Q: What does ML-r2SCAN meta-GGA give for CrGaNiAg3Sn4 (Pmn21)?
A: The plasma frequency is 3.6 eV.

Q: What does ML-r2SCAN meta-GGA give for CeNi2Sn2 (I4/mmm)?
A: The formation energy per atom is -0.5 eV per atom.